AcAuHSb (P3m1), V_{Sb} defect, optimal growth conditions for forming the defect
functional: ML-r²SCAN with HSE06 band edges
remark: further charges may be stable
formation energy for EF in the middle of the band gap: 1.99 eV

CF2Sc2 (P-3m1), P_{C} defect, optimal growth conditions for forming the defect
functional: ML-r²SCAN+rVV10 with HSE06 band edges
remark: further charges may be stable
formation energy for EF in the middle of the band gap: 1.01 eV

K2SnTe2 (P2_1/c), Na_{Sn} defect
functional: an ML model of the study of a defect (r²SCAN+rVV10, against HSE06's band edges, with one trapped carrier's self-interaction removed)
remark: further charges may be stable
defect formation energy at mid-gap under the most favorable growth conditions: 0.46 eV

AgP15 (P-1), O on P's site, in the growth that favours it most
functional: ML-r²SCAN+rVV10 with HSE06 band edges
remark: further charges may be stable
formation energy for EF in the middle of the band gap: 1.59 eV

As4BGa3 (P-43m), V_{As} defect, optimal growth conditions for forming the defect
functional: ML-r²SCAN+rVV10 with HSE06 band edges
remark: further charges may be stable
formation energy for EF in the middle of the band gap: 2.92 eV

GaN (P63mc), Mn on Ga's site
functional: an ML model of the study of a defect (r²SCAN, against HSE06's band edges, with one trapped carrier's self-interaction removed)
remark: further charges may be stable
defect formation energy at mid-gap under the most favorable growth conditions: 1.25 eV

ordered AgAlTe0.5Se1.5 (P2_1), P_{Te} defect, optimal growth conditions for forming the defect
functional: ML-r²SCAN+rVV10 with HSE06 band edges
remark: further charges may be stable
formation energy for EF in the middle of the band gap: 0.73 eV

potassium metaphosphate (KPO3) (P2_1/c), F_{O} defect, optimal growth conditions for forming the defect
functional: ML-r²SCAN with HSE06 band edges
remark: further charges may be stable
formation energy for EF in the middle of the band gap: 0.85 eV

Sr2InO3F (P4/nmm), O vacancy, in the growth that favours it most
functional: ML-r²SCAN with HSE06 band edges
remark: further charges may be stable
formation energy for EF in the middle of the band gap: 0.73 eV

CuS7SnTb3 (P6_3), Pd_{Sn} defect, optimal growth conditions for forming the defect
functional: ML-r²SCAN with HSE06 band edges
remark: further charges may be stable
formation energy for EF in the middle of the band gap: 1.99 eV

C19H16N2OS (P1), F_{S} defect, optimal growth conditions for forming the defect
functional: ML-r²SCAN with HSE06 band edges
remark: further charges may be stable
formation energy for EF in the middle of the band gap: 1.40 eV

rubidium tellurite (Rb2TeO3) (P-3), P_{O} defect, optimal growth conditions for forming the defect
functional: ML-r²SCAN with HSE06 band edges
remark: further charges may be stable
formation energy for EF in the middle of the band gap: 5.78 eV

lanthanum scandate (LaScO3) (Pnma), V_{O} defect, optimal growth conditions for forming the defect
functional: ML-r²SCAN with HSE06 band edges
remark: further charges may be stable
formation energy for EF in the middle of the band gap: -0.90 eV

tellurium dioxide (TeO2) (Pbca), Cl_{i} defect, optimal growth conditions for forming the defect
functional: ML-r²SCAN+rVV10 with HSE06 band edges
remark: further charges may be stable
formation energy for EF in the middle of the band gap: 1.99 eV

SeTeZn (Pnna), Cd_{Se} defect, optimal growth conditions for forming the defect
functional: ML-r²SCAN+rVV10 with HSE06 band edges
remark: further charges may be stable
formation energy for EF in the middle of the band gap: 2.00 eV

Li2SiTe3 (Cmc2_1), H_{i} defect
functional: an ML model of the study of a defect (r²SCAN+rVV10, against HSE06's band edges)
remark: further charges may be stable
defect formation energy at mid-gap under the most favorable growth conditions: 1.46 eV